This document contains no calculations or measurements, only machine-learned estimates of what each named method would give. Some random noise has been added.

Next is SiGe with Re substituting for Ge sitting right next to interstitial N (remark: all defects neutral), where ML-HSE06 puts the pairwise binding energy at 1.94 eV.
In this work, the defect-pair binding energy for the Zr_Si substitutional defect and a vacancy on the Si sublattice on neighbouring sites in SiGe, ordered as zinc blende (the real alloy is random) (remark: all defects neutral) at the ML-HSE06 level is 2.7 eV.
The pair binding energy for an interstitial Cu atom immediately neighbouring a single Co interstitial in Ge (remark: all defects neutral), according to ML-HSE06, is 0.40 eV.
Question: For Na at an interstitial site and substitutional F in adjacent positions in the Si lattice, what is the pair stabilization energy (energy saved by combining two neutral defects into a neutral complex) in ML-HSE06? Answer: 2.2 eV.
ML-HSE06 predicts the incremental interstitial binding energy for the Mo interstitial held at a vacancy whose nearest neighbours include four Te in silicon (remark: all defects neutral) to be 0.29 eV.
ML-HSE06 | the complex formed when an interstitial Fe atom joins a vacancy decorated with one Zn on adjacent substitutional sites in germanium | neutral-interstitial binding energy | about 2.7 eV
For a monovacancy with one Zn and one S substituted in its first shell in silicon (remark: all defects neutral), the ML-HSE06 total binding energy is 4.5 eV.
With the ML-HSE06 functional, the interstitial trapping energy for the defect in Ge made by adding interstitial Hf to the Si4V cluster (remark: all defects neutral) works out to 3.7 eV.
The short answer is that the ML-HSE06 pair binding energy for an extra Ru atom between lattice sites and a substitutional W atom in adjacent positions in the Ge (Fd-3m) lattice (remark: all defects neutral) is about 2.0 eV.
Here the binding energy (separated minus paired, all defects neutral) for the Zn interstitial as a nearest neighbour of Pd substituting for Si in Si (Fd-3m) is given by ML-HSE06 as 1.95 eV.
The ML-HSE06 value of the pairing energy (isolated neutral defects minus neutral pair, positive if bound) for B at an interstitial site next to Cl occupying one Si site in silicon is 3.8 eV.
With exchange and correlation described by ML-HSE06, the binding energy of the added interstitial for an extra Ru atom between lattice sites trapped by a cluster of two Ge substituted next to a vacancy in silicon (remark: all defects neutral) is about 4.1 eV.
